Rough figures, taken from calculations and perturbed at random

compound, symmetry, case, functional, remark, result
sapphire (Al2O3), -, O atom at an interstitial site, approximate HSE06, the host may rearrange around O_i(+2), thermodynamic +2/+1 level above the valence band -0.03 eV
wurtzite AlN, -, single Li atom replacing Al in the first coordination shell of an empty N lattice site, approximate HSE06, -, E_C − ε(+1/0) 3.89 eV
monoclinic HfO2, P21/c, C_O-W_Hf complex, approximate HSE06, C_O–W_Hf can rearrange into a lower defect, complex binding energy for total charge +2 1.45 eV
wurtzite GaN, -, C_Ga-Sn_Ga pair, approximate HSE06, -, neutral complex dissociation energy 1.69 eV
zinc-blende InP, -, complex of the Zn_In substitutional defect and Cd occupying one In site at nearest-neighbour separation, approximate HSE06, the host may rearrange around Cd_In–Zn_In(0), fixed-charge binding energy (q = 0) -0.31 eV
HfZrO4, Pc, "Al on Zr's site next to Ga on Hf's site, an ordered alloy", approximate HSE06, -, "energy lowering upon pairing, Al_Zr(-1) + Ga_Hf(-1) → Al_Zr–Ga_Hf(-2) -0.48 eV"
α-quartz SiO2, -, nearest-neighbor pair of a fluorine atom at an interstitial site and a magnesium atom occupying a silicon site, approximate HSE06, Mg_Si–F_i(-3) may not be converged; Mg_Si–F_i can rearrange into a lower defect, E(-2/-3) − E_VBM 4.59 eV
"crystalline InGaZnO4, with Ga and Zn ordered in rows", -, Ga on Zn's site next to N on O's site, approximate HSE06, -, complex binding energy for total charge 0 0.58 eV
monoclinic Ga2O3, -, complex of C in place of one O atom and a C atom occupying an O site, approximate HSE06, -, ε(+2/+1) above the valence band maximum 3.33 eV
4H-SiC, P63mc, F on the C sublattice paired with B at a site normally held by Si at nearest-neighbour distance, approximate HSE06, -, binding energy (positive if they attract) (between neutral defects) 4.72 eV
bixbyite Y2O3, -, N on O's site next to interstitial H, approximate HSE06, the host may rearrange around N_O–H_i(+5); N_O–H_i(+5) may not be converged, binding energy with the Fermi level at the host's own trapped hole's level -1.02 eV